Crystal  Theory  Remark  E$_{c}$ − E$_{F}$ at the interface [eV]
Y$_{2}$In/GaAs(001) interface  ML-r2SCAN with HSE06 band edges  this method failed a lab check  0.23